{"compound": "Hf (0001)/Zr-terminated SrZrO3 (010)", "method": "ML-r2SCAN+rVV10 with HSE06 band edges", "Schottky barrier height for electrons [eV]": 1.05}
{"compound": "crystalline W3Ti/a-Al2O3 stack, with 4.5 interfacial O atoms per nm²", "method": "ML-DFT-r2SCAN", "remark": "a learned potential made the glass; this method failed a lab check", "effective metal work function [eV]": 4.33}
{"compound": "double perovskite Sr2MgMoO6", "space_group": "I4/m, #87", "system": "Mg_{Sr}", "method": "ML-DD-RSH-CAM", "remark": "further charges may be stable", "E(0/-1) - E_VBM [eV]": 4.38}
{"compound": "Ni5B3", "space_group": "Cmcm, #63", "method": "ML-DFT-r2SCAN", "bulk modulus B [GPa]": 263}
{"compound": "CuGaP2O4BrF", "space_group": "P-1, #2", "method": "ML-r2SCAN+rVV10", "formation enthalpy [eV/atom]": -1.78}
{"compound": "Hf5CrAsN4", "space_group": "P4/mmm", "method": "ML-DFT-r2SCAN", "formation enthalpy [eV/atom]": -1.49}
{"compound": "SrZr2InAs5", "space_group": "Pnma, #62", "method": "ML-DFT-r2SCAN", "formation enthalpy [eV/atom]": -0.94}
{"compound": "YPd4Ge2", "space_group": "P42/mnm, #136", "system": "(111) surface", "method": "ML-BEEF-vdW, on RPBE's structures", "ΔE_ads of H* (DFT, BEEF-vdW) [eV]": -0.27}